Estimates, from a fitted model

Columns: ML-estimated refractive index; ML-estimated bandgap [eV]; ML-estimated Debye temperature [K]; ML-estimated thermal conductivity [W/m·K]; ML-estimated bulk modulus B [GPa]
LiIB4, 2.4 2.78 452 9.3 63
SrSn(GeO3)3, 1.7 4.64 416 2.59 100
Pb0.589Ba0.292Ca0.119F2, 1.7 5.36 240 0.76 52
Eu2Sn2S7, 2.8 1.55 245 1.25 53
H8S3O13, 1.5 7.96 315 1.75 17
Y2Fe4O9, 2.2 1.95 556 6.5 160
K3Ti2Hg3Br8Cl9, 1.9 2.50 134 0.413 14
Rb6MnO4, 1.8 1.75 187 1.13 32